Values estimated by a neural network (not simulated directly).

We ran ML-r2SCAN on Ca4La7GeBi7O27 (Pm) (T = 300 K) and found that its lattice contribution to thermal conductivity in the isotopically pure limit is 1.48 W m-1 K-1.
We ran ML-r²SCAN+rVV10 on Rb3K3Ba4Ta2O12 (C2/m) and found that its shear modulus is 28.4 GPa.
When Cmce Ba5Sb4(100) covered by P4/mmm CoPt(100) is calculated with ML-r²SCAN+rVV10 with HSE06 band edges (remark: this method failed a lab check), the Schottky barrier to the conduction band is 0.33 eV.
We ran ML-r2SCAN on the (201) surface of Ca3Al4Si2 (C2/m) and found that its E_vac − E_F is 3.49 eV.
When a stack of two TaRhTe4 monolayers is calculated with ML-r²SCAN+rVV10 (remark: this method failed a lab check), the reversible work of separation per unit interface area is 0.356 J m⁻².
We ran ML-r2SCAN on a neutral Sc vacancy in Sc10Mg3Sb3 (P-62m) (Sc-rich) and found that its E_f is 1.14 eV.
We ran ML-r²SCAN+rVV10 on VNi2Cu(312) surface (P4/mmm) and found that its E_vac − E_F is 4.58 eV.
When Cr(110) on KBr(110) (rock salt structure) is calculated with ML-r²SCAN+rVV10 with HSE06 band edges, the Schottky barrier to the conduction band is 1.34 eV.
When 1L-PbI2 contacted by Au(100) is calculated with ML-r²SCAN+rVV10 with HSE06 band edges (remark: this method failed a lab check), the Schottky barrier to the conduction band is 0.24 eV.
We ran ML-r2SCAN on CsCuSiS4(211) surface (I4/mcm) and found that its ionization potential is 5.01 eV.
We ran ML-r²SCAN+rVV10 on HZn2AlTe4 (I-4) and found that its shear modulus is 20.7 GPa.
When Ni9GaSb2 (P4/mmm) is calculated with ML-r2SCAN, the predicted energy gap is 0.00 eV.
We ran ML-r²SCAN with HSE06 band edges on RhIn on GaP(001) (remark: this method failed a lab check) and found that its Schottky barrier to the conduction band is 1.32 eV.
We ran ML-r²SCAN+rVV10 on Nd2InBiMo2N5 (Pnma) and found that its formation energy per atom is -0.89 eV per atom.
We ran ML-r²SCAN+rVV10 on HgAl4Sb4Te (R3m) and found that its r2SCAN-BTE orientationally averaged lattice thermal conductivity at 300 K in the isotopically pure limit is 3.9 W m-1 K-1.
We ran ML-r2SCAN on LaSnBi3 (Pm) and found that its plasma frequency is 3.20 eV.